ML estimates for materials that may not exist (not simulated directly):

* orthorhombic Ga$_{5}$Sb$_{3}$Te$_{3}$ in Pmm2, neutral v$_{Ga}$ defect, gallium chemical potential at its upper limit: ML-r2SCAN+rVV10 E$_{form}$ 1.53 eV